Estimated by a model fitted to DFT

wurtzite ZnO, Ge–Na complex (GeZn–NaZn) by estimated HSE06 => pairing energy for Ge_Zn²⁺ + Na_Zn¹⁻ -> (Ge_Zn-Na_Zn)¹⁺ (positive means attraction) 1.11 eV
zinc-blende BN, interstitial Br diffusion, q=+1 by ML-predicted HSE06 => migration barrier 2.78 eV
diamond cubic Si, S–F complex (S_Si–Fᵢ) by surrogate HSE06 => pairing energy for S_Si⁰ + Fᵢ¹⁺ -> (S_Si-Fᵢ)¹⁺ (positive means attraction) 1.86 eV
α-Al₂O₃ [R3̄c], Te–H complex (Te_O–Hᵢ) by surrogate HSE06 (remark: shallow levels aren't counted) => transition level ε(1+/1-) measured from the VBM 5.67 eV
BAs [F-43m], Ge migration by the vacancy mechanism, zinc-blende, on B's site, paired with a vacancy of B, charge +2 by ML-estimated HSE06 => migration barrier 4.26 eV
beta-SiC, In–Li complex (In_C–Liᵢ) by ML-estimated HSE06 => pairing energy for In_C¹⁻ + Liᵢ¹⁺ -> (In_C-Liᵢ)⁰ (positive means attraction) 1.01 eV
C-type Y₂O₃, Ga–H complex (Ga_Y–Hᵢ) by ML-HSE06 => pairing energy for Ga_Y⁰ + Hᵢ¹⁻ -> (Ga_Y-Hᵢ)¹⁻ (positive means attraction) 0.39 eV
ordered Hf₀.₅Zr₀.₅O₂ [Pc], vacancy–Co complex (Vac_Zr–Coᵢ), ordered alloy by ML-estimated HSE06 => pairing energy for neutral pair from neutral constituents (positive means attraction) 7.37 eV
HfO2 [Pca21], interstitial Cu next to interstitial O by ML-estimated HSE06 => pairing energy for Cuᵢ¹⁻ + Oᵢ²⁻ -> (Cuᵢ-Oᵢ)³⁻ (positive means attraction) 0.38 eV
w-AlN, Ag–vacancy complex (AgAl–VN) by estimated HSE06 (remark: shallow levels aren't counted) => transition level ε(2+/1+) measured from the VBM 0.57 eV
diamond (C), Sn–K complex (Sn_C–Kᵢ) by estimated HSE06 => pairing energy for Sn_C⁰ + Kᵢ¹⁺ -> (Sn_C-Kᵢ)¹⁺ (positive means attraction) -0.07 eV
bixbyite In₂O₃, B–Ga complex (BIn–GaIn) by surrogate HSE06 => pairing energy for B_In¹⁺ + Ga_In⁰ -> (B_In-Ga_In)¹⁺ (positive means attraction) 0.22 eV